ML-DFT-HSE06 gives the (100) face of Cr2S3 (chromium sulfide) (Pnma) (from the bulk band edges) an IP of 6.35 eV.

ML-DFT-HSE06 gives the (11-1) face of Na2RuCl6 (sodium ruthenium chloride) (C2/m) (from the bulk band edges) an IP of 7.42 eV.

ML-DFT-HSE06 gives the (023) face of BaLaAuSe3 (barium lanthanum gold selenide) (Cmcm) (from the bulk band edges) an IP of 5.17 eV.

ML-DFT-r2SCAN gives Sr2Cu2CoO2S2(001) surface (I4/mmm) (from the bulk band edges) an IP of 5.09 eV.

ML-DFT-r2SCAN gives GeV4O12(001) surface (C2) (from the bulk band edges) an IP of 9.03 eV.

ML-DFT-r2SCAN gives RbBa2AsO(110) surface (Pnma) (from the bulk band edges) an IP of 1.93 eV.

ML-DFT-HSE06 predicts that the (010) face of SrZn16In2S20 (strontium zinc indium sulfide) (P1) (from the bulk band edges) has an IP of 6.40 eV.

ML-DFT-HSE06 gives Sr5P3H(0001) surface (P63/mcm) (from the bulk band edges) an IP of 2.36 eV.

ML-DFT-r2SCAN gives C19H17ClO(001) surface (P21) (from the bulk band edges) an IP of 5.31 eV.

ML-r²SCAN+U predicts that the (110) face of LuSnO4 (lutetium tin oxide) (C2/c) (from the bulk band edges) has an IP of 6.11 eV.

ML-DFT-r2SCAN gives the (010) face of La4ScMoO9 (lanthanum scandium molybdenum oxide) (P21) (from the bulk band edges) an IP of 3.40 eV.

ML-DFT-HSE06 gives the (131) face of Mg3InN3 (magnesium indium nitride) (Cmcm) (from the bulk band edges) an IP of 4.66 eV.

ML-DFT-HSE06 gives the (100) surface of Ag2GeTeO2 (Imm2) (from the bulk band edges) an IP of 5.66 eV.

ML-DFT-HSE06 gives C4Se3S(-112) surface (P-1) (from the bulk band edges) an IP of 5.89 eV.

ML-DFT-r2SCAN gives CuCdFeSnO5(210) surface (Pmn21) (from the bulk band edges) an IP of 4.91 eV.

ML-DFT-HSE06 gives ScSiAs3(010) surface (Pna21) (from the bulk band edges) an IP of 5.37 eV.